Neural-network predictions for possibly hypothetical materials

| crystal | functional | remark | ΔE_form [eV per atom] |
|---|---|---|---|
| amorphous Co0.27Al0.23Nb0.11Se0.39 | ML-r2SCAN | a learned potential made the glass | -0.50 |
| amorphous Ba0.48Fe0.12Te0.15Se0.25 | ML-r2SCAN+rVV10 | a learned potential made the glass | -1.39 |